Machine-learning estimates, not calculations

Crystal; Symmetry; System; Theory; Remark; Transition level below conduction band (+7/+5) [eV]
monoclinic HfO2; #14; Si_O-H_i associate; ML-estimated HSE; shallow levels aren't counted; 4.13